YPo(100) with a P<sub>2</sub>O<sub>5</sub>(100) overlayer was studied in ML-r2SCAN+rVV10 (remark: this method failed a lab check), where its work of separation equals 0.5 J m-2.